Estimated by a model fitted to DFT

When P-62m TaN(10-10) on F-43m VFeSb(110) is calculated with ML-predicted r²SCAN+rVV10 (remark: this method failed a lab check: work of separation), the work of separation is 3.3 J/m².
When a film of cubic YAg(110) on orthorhombic NiSi(111) is calculated with ML-predicted r²SCAN+rVV10, the work of separation is 2.9 J/m².
When a film of cubic ZrRu(110) on hexagonal FeSn(0001) is calculated with ML-predicted r²SCAN+rVV10, the work of separation is 3.6 J/m².
We ran ML-predicted r²SCAN+rVV10 on a film of cubic LaSb(100) on cubic TiIr₃(110) and found that its work of separation is 2.8 J/m².
When Ru(0001) on top of YAlO₃(001) is calculated with ML-predicted r²SCAN+rVV10 (remark: this method failed a lab check: a work of adhesion's change between two substrates), the work of separation is 1.8 J/m².
When a film of hexagonal Cr₂AlC(101̄0) on tetragonal NbBO₄(100) is calculated with ML-predicted r²SCAN+rVV10 (remark: this method failed a lab check: work of separation), the work of separation is 1.2 J/m².
We ran ML-predicted r²SCAN+rVV10 on a film of orthorhombic ScAlN₂(100) [wurtzite (11-20)] on cubic Ba₂MgWO₆(111) and found that its work of separation is 1.7 J/m².
We ran ML-predicted r²SCAN+rVV10 on Ce(001) on top of N-terminated Ta₂N(0001) (remark: this method has passed no lab check, and failed one on pairs that react) and found that its work of separation is 3.6 J/m².
We ran ML-predicted r²SCAN+rVV10 on Ca(111) on top of PdCoO₂(011̄2) (remark: this method has passed no lab check, and failed one on pairs that react) and found that its work of separation is 2.6 J/m².
We ran ML-predicted r²SCAN+rVV10 on a film of tetragonal NbIr(100) on cubic PtP₂(100) (remark: this method failed a lab check: work of separation) and found that its work of separation is 3.7 J/m².
When a film of cubic LaNi₂(111) on hexagonal TaB₂(0001) is calculated with ML-predicted r²SCAN+rVV10, the work of separation is 4 J/m².
We ran ML-predicted r²SCAN+rVV10 on P63/mmc TiSe(10-10) on P21/m Nb2Se3(10-1) and found that its work of separation is 0.4 J/m².
We ran ML-predicted r²SCAN+rVV10 on a film of cubic NiMnSb(111) on hexagonal InN(101̄0) (remark: this method failed a lab check: work of separation) and found that its work of separation is 2.5 J/m².
When Co(0001) on top of N-terminated Ta₂N(112̄1) is calculated with ML-predicted r²SCAN+rVV10 (remark: this method has passed no lab check, and failed one on pairs that react), the work of separation is 3.1 J/m².
We ran ML-predicted r²SCAN+rVV10 on a film of cubic ScPt₃(100) on cubic NiSi₂(111) and found that its work of separation is 3.9 J/m².
We ran ML-predicted r²SCAN+rVV10 on W(110) on top of PdCoO₂(011̄2) (remark: this method has passed no lab check, and failed one on pairs that react) and found that its work of separation is 3.6 J/m².
When a film of cubic HoTl(110) on orthorhombic Y₃Ge₅(001) is calculated with ML-predicted r²SCAN+rVV10, the work of separation is 1.8 J/m².
We ran ML-predicted r²SCAN+rVV10 on a film of orthorhombic SrNbO₃(010) on tetragonal MnAl(001) and found that its work of separation is 3.1 J/m².
We ran ML-predicted r²SCAN+rVV10 on a film of cubic Au(110) on orthorhombic BaZnF₄(010) (remark: this method failed a lab check: work of separation) and found that its work of separation is 0.5 J/m².
When a film of cubic TiN(100) on orthorhombic ScGe(111) is calculated with ML-predicted r²SCAN+rVV10, the work of separation is 1.2 J/m².
We ran ML-predicted r²SCAN+rVV10 on Pm-3m Pd3Sn(111) on Pnnm FeP2(010) (remark: this method failed a lab check: work of separation) and found that its work of separation is 2.7 J/m².
We ran ML-predicted r²SCAN+rVV10 on a film of tetragonal Ta₅Ge₃(110) on TiO₂(101) (I4₁/amd) (remark: this method failed a lab check: work of separation) and found that its work of separation is 2.3 J/m².
We ran ML-predicted r²SCAN+rVV10 on a film of cubic ZrC(100) on orthorhombic Ti₉Se₂(010) and found that its work of separation is 2.6 J/m².
When Fm-3m YSb(100) on R-3m Y2C(0001) is calculated with ML-predicted r²SCAN+rVV10, the work of separation is 1.7 J/m².
When a film of cubic MgAu(110) on hexagonal WB₂(0001) is calculated with ML-predicted r²SCAN+rVV10, the work of separation is 3.4 J/m².
We ran ML-predicted r²SCAN+rVV10 on a film of tetragonal XeF₂(101) on cubic PbTiO₃(100) and found that its work of separation is 0.8 J/m².
We ran ML-predicted r²SCAN+rVV10 on Fm-3m YSe(100) on I-42d ZnGeAs2(100) (remark: this method failed a lab check: work of separation) and found that its work of separation is 1.3 J/m².
When a film of cubic CoSi₂(110) on hexagonal Ta₂AlC(0001) is calculated with ML-predicted r²SCAN+rVV10, the work of separation is 4.9 J/m².
When a film of monoclinic Nb₂Se(100) on hexagonal Nb₂AlC(101̄0) is calculated with ML-predicted r²SCAN+rVV10, the work of separation is 1.8 J/m².
When a film of cubic Na(110) on hexagonal La₁₀Si₈O₃(101̄0) is calculated with ML-predicted r²SCAN+rVV10, the work of separation is 0.9 J/m².
We ran ML-predicted r²SCAN+rVV10 on a film of tetragonal CaWO₄(001) on triclinic HfZrO₄(001) [baddeleyite (001)] and found that its work of separation is 2.3 J/m².
When a film of orthorhombic CoGe₂(111) on orthorhombic InS(100) is calculated with ML-predicted r²SCAN+rVV10 (remark: this method failed a lab check: work of separation), the work of separation is 0.7 J/m².